Surrogate-model predictions

Task: estimate the ML-predicted hybrid DFT (HSE06) result for In on Ge's site next to Zr on Ge's site in diamond-cubic Ge (space group Fd-3m) (remark: shallow levels aren't counted).
Answer: acceptor ionization energy (−/0) 0.18 eV

Task: estimate the ML-predicted hybrid DFT (HSE06) result for the silicon-carbon pair (Si_{C}–C_{i}) in carbon (C) (space group No. 227) (remark: shallow levels aren't counted).
Answer: (0/+) charge transition level above the VBM 1.18 eV

Q: What does ML-hybrid DFT (HSE06) give for the nitrogen-nickel pair (N_{i}–Ni_{i}) in α-aluminium oxide (remark: shallow levels aren't counted)?
A: The (2+/3+) charge transition level above the VBM is 1.73 eV.

Q: What does ML-predicted hybrid DFT (HSE06) give for the boron-calcium pair (BMo–CaMo) in 2H-molybdenum(IV) sulfide (space group No. 194) (remark: shallow levels aren't counted)?
A: The (3−/2−) charge transition level above the VBM is 1.21 eV.

Q: What does ML-predicted hybrid DFT (HSE06) give for interstitial Cl next to interstitial N in monoclinic ZrO2 (space group P21/c) (remark: shallow levels aren't counted)?
A: The (3+/4+) charge transition level above the VBM is 0.95 eV.

Task: estimate the surrogate hybrid DFT (HSE06) result for the molybdenum-vacancy pair (MoGa–VGa) in ZB gallium(III) arsenide (remark: shallow levels aren't counted).
Answer: (0/+) charge transition level above the VBM 0.01 eV

Task: estimate the surrogate hybrid DFT (HSE06) result for the magnesium-niobium pair (MgAl–NbAl) in wurtzite aluminium nitride (remark: shallow levels aren't counted).
Answer: acceptor ionization energy (−/0) 4.41 eV

Q: What does surrogate hybrid DFT (HSE06) give for Te on C's site next to interstitial Mn in 4H-SiC (space group P63mc) (remark: shallow levels aren't counted)?
A: The (3+/4+) charge transition level above the VBM is 0.23 eV.

Task: estimate the ML-predicted hybrid DFT (HSE06) result for the scandium-vacancy pair (ScSi–VO) in hafnon (hafnium orthosilicate) (remark: shallow levels aren't counted).
Answer: acceptor ionization energy (−/0) 4.22 eV

Q: What does ML-predicted hybrid DFT (HSE06) give for Be on Si's site next to interstitial O in Si2N2O (space group Cmc21) (remark: shallow levels aren't counted)?
A: The (2−/−) charge transition level above the VBM is 2.88 eV.

Task: estimate the ML-estimated hybrid DFT (HSE06) result for the cadmium-tungsten pair (CdHf–WHf) in ferroelectric orthorhombic hafnium dioxide (remark: shallow levels aren't counted).
Answer: (6−/5−) charge transition level above the VBM 5.69 eV

Task: estimate the ML-estimated hybrid DFT (HSE06) result for the iron-tin pair (FeSi–SnSi) in β-trisilicon tetranitride (remark: shallow levels aren't counted).
Answer: (0/+) charge transition level above the VBM 0.28 eV

Task: estimate the ML-hybrid DFT (HSE06) result for the fluorine-sodium pair (F_{O}–Na_{i}) in alpha-quartz silicon dioxide (remark: shallow levels aren't counted).
Answer: (0/2+) charge transition level above the VBM 3.79 eV

Q: What does ML-hybrid DFT (HSE06) give for a pair made of a vanadium dopant on a germanium site and a hydrogen interstitial defect in zinc-blende SiGe (space group No. 216) (ordered alloy phase) (remark: shallow levels aren't counted)?
A: The (2−/0) charge transition level above the VBM is 1.04 eV.

Task: estimate the surrogate hybrid DFT (HSE06) result for the carbon-germanium pair (CO–GeMg) in magnesia (MgO) (space group No. 225) (remark: shallow levels aren't counted).
Answer: (2+/4+) charge transition level above the VBM 1.48 eV

Q: What does estimated hybrid DFT (HSE06) give for the germanium-silicon pair (GeGa–SiO) in indium gallium zinc oxide (InGaZnO4) (space group No. 10) (ordered alloy phase) (remark: shallow levels aren't counted)?
A: The (+/3+) charge transition level above the VBM is 1.46 eV.

Q: What does ML-estimated hybrid DFT (HSE06) give for Au on Si's site next to interstitial Cu in diamond cubic Si (space group Fd-3m) (remark: shallow levels aren't counted)?
A: The (0/+) charge transition level above the VBM is 0.31 eV.

Q: What does ML-hybrid DFT (HSE06) give for Hf on Ga's site next to Ta on Ga's site in beta-Ga2O3 (space group C2/m) (remark: shallow levels aren't counted)?
A: The (2+/3+) charge transition level above the VBM is 2.97 eV.

Task: estimate the estimated hybrid DFT (HSE06) result for the lithium-chromium pair (Li_{Zr}–Cr_{i}) in hafnium zirconate (HfZrO4) (space group No. 7) (ordered alloy phase) (remark: shallow levels aren't counted).
Answer: (3−/2−) charge transition level above the VBM 4.64 eV

Q: What does ML-predicted hybrid DFT (HSE06) give for the lithium-nickel pair (Li_{i}–Ni_{i}) in wurtzite gallium(III) nitride (remark: shallow levels aren't counted)?
A: The (+/2+) charge transition level above the VBM is 1.31 eV.

Task: estimate the ML-hybrid DFT (HSE06) result for the iron-copper pair (Fe_{Al}–Cu_{i}) in B3 aluminium arsenide (remark: shallow levels aren't counted).
Answer: (0/+) charge transition level above the VBM 0.56 eV

Task: estimate the ML-estimated hybrid DFT (HSE06) result for Y on Ca's site next to interstitial Ni in CaF2 (space group Fm-3m) (remark: shallow levels aren't counted).
Answer: (2−/−) charge transition level above the VBM 9.3 eV

Q: What does ML-predicted hybrid DFT (HSE06) give for the lithium-nitrogen pair (LiGa–NP) in 3C-gallium(III) phosphide (remark: shallow levels aren't counted)?
A: The (2−/−) charge transition level above the VBM is 0.57 eV.

Q: What does ML-estimated hybrid DFT (HSE06) give for the lithium-nitrogen pair (LiLa–NO) in hexagonal lanthanum(III) oxide (space group No. 164) (remark: shallow levels aren't counted)?
A: The (2+/3+) charge transition level above the VBM is 1.67 eV.